| Crystal | Symmetry | Theory | G-modulus [GPa] |
|---|---|---|---|
| BaSrIn6 | No. 187 | ML-r²SCAN | 14 |